Estimated by a model fitted to DFT

crystal	method	remark	result
Sr2ZnN2(001) with a HoTl(110) overlayer	ML-predicted r2SCAN+rVV10	this method failed a lab check: work of separation	interface separation energy 1.2 J/m^2
AgMg(110) coating on LaB6(111) (calcium hexaboride type)	ML-predicted r2SCAN+rVV10	this method has passed no lab check, and failed one on pairs that react	work of interfacial separation per unit area 1.5 J/m^2
Pm-3m Ba3SnO(111) on P63/mmc Nb4AlC3(0001)	ML-predicted r2SCAN+rVV10	-	interface separation energy 2.1 J/m^2
Pt3Ge2(001) with a fcc Co(111) overlayer	ML-predicted r2SCAN+rVV10	-	interface separation energy 2.7 J/m^2
Mg3Sb2(0001) with a KMgF3(110) overlayer	ML-predicted r2SCAN+rVV10	-	interface separation energy 0.8 J/m^2
Pmmn Cu3Sn(001) on Pm-3m VRh3(100)	ML-predicted r2SCAN+rVV10	-	interface separation energy 3.6 J/m^2
MgO(100) with a Ta2C(10-10) overlayer	ML-predicted r2SCAN+rVV10	this method failed a lab check: work of separation	interface separation energy 1.7 J/m^2
GaAs(100) with a PdSe2(001) overlayer	ML-predicted r2SCAN+rVV10	-	interface separation energy 0.5 J/m^2
P-6m2 NbN(10-11) on R-3m KLuS2(10-14)	ML-predicted r2SCAN+rVV10	this method failed a lab check: work of separation	interface separation energy 1.8 J/m^2
SrO(100) with a ThSe(100) overlayer	ML-predicted r2SCAN+rVV10	this method failed a lab check: work of separation	interface separation energy 0.5 J/m^2
LuMg(100) with an YB4(001) overlayer	ML-predicted r2SCAN+rVV10	-	interface separation energy 5.5 J/m^2
CuAl(11-2) with a HgIn(01-12) overlayer	ML-predicted r2SCAN+rVV10	-	interface separation energy 1.8 J/m^2
ferroelectric orthorhombic HfO2(110) with a hexagonal CdS(11-20) overlayer	ML-predicted r2SCAN+rVV10	-	interface separation energy 0.8 J/m^2
FeF2(101) with a TiW(100) [bcc (100)] overlayer	ML-predicted r2SCAN+rVV10	this method failed a lab check: work of separation	interface separation energy 2.2 J/m^2
TaON(100) with a BaS(100) overlayer	ML-predicted r2SCAN+rVV10	-	interface separation energy 0.6 J/m^2
TiSi2(001) (Cmcm) with a LiPd(10-10) overlayer	ML-predicted r2SCAN+rVV10	-	interface separation energy 3.2 J/m^2